| Compound | Symmetry | Case | Functional | Remark | Result |
|---|---|---|---|---|---|
| ScAs/GaN(000-1) stack | - | - | ML-r2SCAN with HSE06 band edges | this method failed a lab check | n-type Schottky barrier 0.48 eV |
| La4N2Se3 | C2/c | Mg on La's site, in the growth that favours it most | ML-r2SCAN+rVV10 with HSE06 band edges | further charges may be stable | midgap formation energy 1.67 eV |
| LiTaF6 | R-3 | O on F's site | ML-DD-RSH-CAM | further charges may be stable | ε(1+/0) − Ev 4.93 eV |
| V2IrB | P6_3/mmc | - | ML-r²SCAN | - | intraband plasma frequency 4.03 eV |
| Li2S(110) (Fm-3m) deposited on SrTiO3(110) (Pm-3m) | - | - | ML-r2SCAN+rVV10 with HSE06 band edges | - | valence band lineup (Li2S measured from SrTiO3) 1.39 eV |
| GeS monolayer in contact with Pt(111) | - | - | ML-r2SCAN+rVV10 | - | work of separation without relaxation 2.30 J m-2 |
| Li in Ag at 850 K | - | - | ML-r²SCAN | - | GB segregation free energy -0.08 eV |
| SrGa4As4 | F-43m | Mg-on-Ga substitution (Mg(Ga)), Δμ at the growth limit of lowest defect ΔHf | ML-r2SCAN+rVV10 with HSE06 band edges | further charges may be stable | midgap formation energy 0.22 eV |
| PbFe on top of a-SiO2 | - | - | ML-r²SCAN | a learned potential made the glass; this method failed a lab check | eWF 4.06 eV |
| La4PdSe2 | Cmcm | - | ML-r²SCAN | - | bulk modulus B 59 GPa |
| melt-quenched amorphous 87SiO2–13TiO2 (mol%) | - | - | ML-r2SCAN+rVV10 | a learned potential made the glass | formation energy -3.01 eV per atom |
| Ca4Y7Zn7NiSb | R3m | (20-25) surface | an ML model of the study of adsorption in HSE06+D4 (starting from r2SCAN's structures) | - | energy change on nitrogen adsorption using the HSE06 hybrid functional with Grimme's D4 dispersion -2.39 eV |
| Sc5Ni4Ir | P4/mmm | - | ML-r²SCAN | - | ΔHf -0.61 eV per atom |
| Pr3LuB12Os2 | I-4m2 | - | ML-r²SCAN | - | ΔHf -0.61 eV per atom |
| La7Pd2Se2 | Imm2 | - | ML-r²SCAN | - | intraband plasma frequency 1.74 eV |
| Ni2ZnP2(11-20) surface | P3m1 | - | ML-r²SCAN | - | r²SCAN ΔE_ads(S) -0.94 eV |